README: all listed values are machine-learned estimates of what the stated method would give and should not be cited as calculations or measurements. Some random noise has been added.

The ML-estimated DFT (r2SCAN) functional places the interface segregation energy (referenced to the dopant inside the semiconductor, negative if the best interface site attracts it) for one Al atom in an interstitial position located at the Si (001)/Li (bcc) boundary (remark: an idealized interface) at -2.12 eV.
ML-estimated hybrid DFT (HSE06) binding energy (positive if they attract) (between neutral defects) for B on Al's site next to interstitial Mo in zinc-blende AlAs (F-43m): 0.98 eV.
Entry for an Al_B-Cl_As pair in zinc blende BAs: ML-estimated hybrid DFT (HSE06) binding energy (positive if they attract) (between neutral defects) = 1.6 eV.
Our ML-estimated r²SCAN+rVV10 estimate of the relaxed interfacial work of separation for the TiN (001)/PtSi (011) interface with 3.4 atoms/nm² of C (remark: this method has passed no lab check, and failed one on pairs that react) is about 1.6 J/m^2.
ML-estimated r²SCAN+rVV10 | the interface between Cr (110) and SrF2 (111) containing B at 0.89 monolayer coverage (remark: this method failed a lab check: a work of adhesion's change between two substrates) | work of separation | about 0.6 J/m^2
When Zr on Ge's site next to interstitial Pd in diamond-cubic Ge (Fd-3m) is treated with ML-estimated hybrid DFT (HSE06), the pair binding energy (neutral defects, isolated defects minus complex) is 1.75 eV.
For the binding energy (positive if they attract) (between neutral defects) for Nb_{i}-Bi_{Ge} in diamond-cubic Ge, the ML-estimated hybrid DFT (HSE06) value is about 0.5 eV.
For the (Cl<sub>i</sub> + Ga<sub>C</sub>) complex in diamond (C), the complex binding energy for neutral defects (isolated defects minus complex) expected from ML-estimated hybrid DFT (HSE06) is 2.7 eV.
Using ML-estimated hybrid DFT (HSE06), we find that the neutral-pair binding energy for the 1NN complex of one F atom in place of a host Mo atom with the Zr adatom in 1L-MoTe2 is 4.4 eV.
According to ML-estimated hybrid DFT (HSE06), the binding energy (positive if they attract) (between neutral defects) for the (Mo_Ge + H_Ge) complex in Ge (germanium) equals 2.0 eV.
Within the ML-estimated r²SCAN+rVV10 approximation, the relaxed adhesion energy (work per area to split the interface, minimized over which surface keeps the impurity) for baddeleyite-type HfO2 (001) covered first with a sheet density of 2.8e14 F atoms per cm² and then with Pt (111) (remark: this method failed a lab check: a work of adhesion's change between two substrates) takes the value 1.6 J/m^2.
When a defect pair in 1L-WS2 with Sn on the W sublattice next to the V_W defect is treated with ML-estimated hybrid DFT (HSE06), the complex binding energy (sum of the two neutral formation energies minus that of the neutral pair) is 0.6 eV.
[ML-estimated r²SCAN+rVV10] The relaxed work of separation for TiN (001) covered first with 0.30 ML of N and then with Au (001) (remark: this method has passed no lab check, and failed one on pairs that react) is 1.36 J/m^2.
Note on a cadmium–palladium defect pair (Cd(Ge)–Pd(Ge)) in diamond-cubic germanium (Fd-3m, no. 227): pair binding energy (neutral defects, energy released on pairing) with ML-estimated hybrid DFT (HSE06) is 0.7 eV.
Checked the ML-estimated hybrid DFT (HSE06) binding energy for neutral pair from neutral constituents (energy cost of separating the pair) for a Sb–Ag defect pair (Sb_Ge–Ag_i) in zinc-blende Si0.5Ge0.5 (an ordered alloy) and got 0.4 eV.
